Estimated by a model fitted to DFT

With ML-predicted HSE06, we obtain for the complex formed by Ge-site Ti and Ni in an interstitial position (Ti_Ge–Ni_i) in alpha-quartz GeO2 (remark: shallow levels aren't counted) a transition level above valence band (+1/0) of 2.86 eV.
With ML-predicted HSE06, we obtain for the complex formed by Ti-site Si and Cu in an interstitial position (Si_Ti–Cu_i) in rutile (TiO2) (remark: shallow levels aren't counted) a transition level above valence band (+3/+2) of 0.34 eV.
With ML-estimated HSE06, we obtain for the complex formed by Hf-site Ta and Hf-site Ta (Ta_Hf–Ta_Hf) in ordered Hf0.5Zr0.5O2 (#7) (ordered mixed crystal) (remark: shallow levels aren't counted) a transition level above valence band (-1/-2) of 5.06 eV.
Calculations on the complex formed by Sn-site Ca and Sn-site Li (Ca_Sn–Li_Sn) in rutile SnO2 with ML-estimated HSE06 (remark: shallow levels aren't counted) yield a transition level above valence band (-2/-3) of 2.11 eV.
With estimated HSE06, we obtain for the complex formed by Zn-site Si and Co in an interstitial position (Si_Zn–Co_i) in InGaZnO4 (indium gallium zinc oxide) (#10) (ordered mixed crystal) (remark: shallow levels aren't counted) a transition level above valence band (+3/+1) of 2.94 eV.
With ML-predicted HSE06, we obtain for the complex formed by Ga-site W and an O vacancy (W_Ga–V_O) in beta-Ga2O3 (#12) (remark: shallow levels aren't counted) a transition level above valence band (+5/+4) of 1.14 eV.
With ML-predicted HSE06, we obtain for S on Zn's site next to Te on S's site in zinc-blende ZnS (F-43m) (remark: shallow levels aren't counted) a transition level above valence band (0/-1) of 2.45 eV.
Calculations on the complex formed by Ga-site Mg and Ga-site Ni (Mg_Ga–Ni_Ga) in wurtzite GaN (#186) with ML-estimated HSE06 (remark: shallow levels aren't counted) yield a transition level above valence band (-1/-2) of 1.48 eV.
With ML-predicted HSE06, we obtain for the complex formed by C in an interstitial position and H in an interstitial position (C_i–H_i) in HfO2 (hafnium oxide) (#29) (remark: shallow levels aren't counted) a transition level above valence band (+5/+3) of 2.84 eV.
Calculations on the complex formed by N-site I and Si-site Na (I_N–Na_Si) in beta-Si3N4 (#176) with ML-estimated HSE06 (remark: shallow levels aren't counted) yield a transition level above valence band (-1/-2) of 4.44 eV.
With ML-estimated HSE06, we obtain for Mg on Si's site next to interstitial Cu in α-quartz SiO2 (P3221) (remark: shallow levels aren't counted) a transition level above valence band (0/-1) of 2.83 eV.
With surrogate HSE06, we obtain for the complex formed by Mg-site Ag and Mg-site Sc (Ag_Mg–Sc_Mg) in MgO (magnesium oxide) (#225) (remark: shallow levels aren't counted) a transition level above valence band (+2/+1) of 0.37 eV.
With ML-predicted HSE06, we obtain for the complex formed by C-site B and Si-site Sn (B_C–Sn_Si) in 3C-SiC (remark: shallow levels aren't counted) a transition level above valence band (+1/0) of 0.33 eV.
With ML-predicted HSE06, we obtain for Ag on Sc's site next to Ti on Sc's site in cubic Sc2O3 (Ia-3) (remark: shallow levels aren't counted) a transition level above valence band (-2/-3) of 5.45 eV.
With ML-predicted HSE06, we obtain for the complex formed by W-site Sb and W-site Y (Sb_W–Y_W) in 2H-WS2 (remark: shallow levels aren't counted) a transition level above valence band (-2/-3) of 1.11 eV.
With surrogate HSE06, we obtain for the complex formed by substitutional Zn and Fe in an interstitial position (Zn_Si–Fe_i) in diamond cubic Si (remark: shallow levels aren't counted) a transition level above valence band (0/-1) of 0.63 eV.
Calculations on the complex formed by In-site Mo and In-site Sc (Mo_In–Sc_In) in bixbyite In2O3 with ML-estimated HSE06 (remark: shallow levels aren't counted) yield a transition level above valence band (+3/+2) of 1.64 eV.
Calculations on C on La's site next to Sr on La's site in hexagonal La2O3 (P-3m1) with surrogate HSE06 (remark: shallow levels aren't counted) yield a transition level above valence band (-4/-6) of 4.5 eV.
With surrogate HSE06, we obtain for the complex formed by Zn-site Fe and C in an interstitial position (Fe_Zn–C_i) in zincblende ZnSe (#216) (remark: shallow levels aren't counted) a transition level above valence band (+2/+1) of 0.45 eV.
Calculations on Mg on C's site next to interstitial N in C (Fd-3m) with ML-predicted HSE06 (remark: shallow levels aren't counted) yield a transition level above valence band (+2/+1) of 0.49 eV.
Calculations on F on O's site next to Li on Y's site in cubic Y2O3 (Ia-3) with ML-predicted HSE06 (remark: shallow levels aren't counted) yield a transition level above valence band (+2/+1) of 0.55 eV.
Calculations on the complex formed by Al-site Na and Al-site W (Na_Al–W_Al) in wurtzite AlN (#186) with ML-HSE06 (remark: shallow levels aren't counted) yield a transition level above valence band (-1/-2) of 4.9 eV.
With ML-predicted HSE06, we obtain for the complex formed by La-site Li and H in an interstitial position (Li_La–H_i) in rhombohedral AlLaO3 (#167) (remark: shallow levels aren't counted) a transition level above valence band (-1/-3) of 4.94 eV.
Calculations on the complex formed by Zr-site Ge and O-site Se (Ge_Zr–Se_O) in monoclinic ZrO2 (#14) with estimated HSE06 (remark: shallow levels aren't counted) yield a transition level above valence band (0/-2) of 4.01 eV.
With ML-estimated HSE06, we obtain for Sr on Ga's site next to Zn on Ga's site in zinc-blende GaAs (F-43m) (remark: shallow levels aren't counted) a transition level above valence band (0/-1) of 0.27 eV.
Calculations on the complex formed by Al-site Cu and Al-site Ga (Cu_Al–Ga_Al) in α-Al2O3 with ML-predicted HSE06 (remark: shallow levels aren't counted) yield a transition level above valence band (+2/+1) of 0.17 eV.
With surrogate HSE06, we obtain for the complex formed by Ca-site Re and F-site S (Re_Ca–S_F) in cubic CaF2 (remark: shallow levels aren't counted) a transition level above valence band (-1/-2) of 8.61 eV.
With ML-HSE06, we obtain for the complex formed by Cr in an interstitial position and Cu in an interstitial position (Cr_i–Cu_i) in 2H-WSe2 (remark: shallow levels aren't counted) a transition level above valence band (+2/+1) of 0.64 eV.
With ML-estimated HSE06, we obtain for As on O's site next to interstitial C in Si2N2O (Cmc21) (remark: shallow levels aren't counted) a transition level above valence band (-1/-3) of 5.29 eV.
Calculations on the complex formed by Si-site Al and Si-site Ti (Al_Si–Ti_Si) in zircon-type ZrSiO4 with estimated HSE06 (remark: shallow levels aren't counted) yield a transition level above valence band (-1/-2) of 5.44 eV.
Calculations on the complex formed by Ga-site As and H in an interstitial position (As_Ga–H_i) in zincblende GaP (#216) with ML-predicted HSE06 (remark: shallow levels aren't counted) yield a transition level above valence band (0/-1) of 1.72 eV.
With ML-predicted HSE06, we obtain for C on N's site next to interstitial Mn in BN (F-43m) (remark: shallow levels aren't counted) a transition level above valence band (+1/0) of 3.4 eV.